Machine-learning estimates for materials that may not exist (not simulated directly):

Crystal, Symmetry, System, Theory, Ionization energy [eV]
monoclinic Sc₂S₅ (0 1 0) surface, C2/c, -, ML-r²SCAN+rVV10, 5.92
orthorhombic Rh₂Ni₂O₅ (1 0 0) surface, Pba2, -, ML-r²SCAN+U+rVV10, 4.98
cubic tricalcium diantimonide (1 1 0) surface, P2₁3, -, ML-r²SCAN+rVV10, 3.69
tetragonal LiAsTe (1 0 1) surface, I4̄, -, ML-r²SCAN+rVV10, 4.82
monoclinic KHTeO₄ (0 1 0) surface, Pc, -, ML-r²SCAN+D4, 6.14
SnO2, P21/c, (211) surface, ML-r²SCAN+rVV10, 7.43
LiBeSb, P4/nmm, (113) surface, ML-DFT-r2SCAN, 3.95
monoclinic GaNaGe₂O₆ (1 1 0) surface, C2/c, -, ML-DFT-r2SCAN, 7.72
orthorhombic TiK₅H₉ (1 1 0) surface, Pmc2₁, -, ML-DFT-r2SCAN, 4.03
orthorhombic ZnTlNa₅CsB₃O₉ (1 0 0) surface, Pba2, -, ML-DFT-r2SCAN, 4.60
ScTiSbO6, P6322, (21-30) surface, ML-r²SCAN+rVV10, 7.45
hexagonal iron monosulfide (0001) surface, P6₃/mmc, -, ML-DFT-r2SCAN, 5.22
NiGa4Hf(AsO4)6, Imm2, (100) surface, ML-DFT-r2SCAN, 7.58
cubic BiNiY (1 1 0) surface, F4̄3m, -, ML-DFT-r2SCAN, 3.64
monoclinic K₃As₂Te₄ (1 0 0) surface, P2₁/c, -, ML-r²SCAN+rVV10, 4.23
trigonal Zn₃Mg₇Se₂S₈ (112̄0) surface, P3m1, -, ML-DFT-r2SCAN, 5.81
triclinic Tl₄SrO₈ (1 0 1̄) surface, P1̄, -, ML-DFT-r2SCAN, 5.78
Bi(SO4)F, P21, (001) surface, ML-DFT-r2SCAN, 8.37
trigonal Al₂NiGeO₆ (101̄0) surface, P3̄m1, -, ML-r²SCAN+U, 6.23
monoclinic UAg₂Ba₂Se₅ (1 1 2̄) surface, C2/m, -, ML-r²SCAN+rVV10, 4.44
CsAg3Te2, C2/m, (110) surface, ML-r²SCAN+rVV10, 4.11
orthorhombic Al₃In₂Sb₃As₂ (1 0 0) surface, Imm2, -, ML-r²SCAN+rVV10, 5.08
rhombohedral RbCd₂O₂Cl (101̄4) surface, R3̄m, -, ML-r²SCAN+rVV10, 4.65
trigonal Sc₂RbPS₂ (101̄1) surface, P3̄m1, -, ML-r²SCAN+rVV10, 3.86